Estimates, from a fitted model

Columns: ML-estimated lattice parameter c [angstroms]; ML-estimated volume per atom V₀ [Å³]
NdFeCo4 [P6/mmm], 4.473, 14.5
Sn2Be2Ba [P4/nmm], 10.98, 23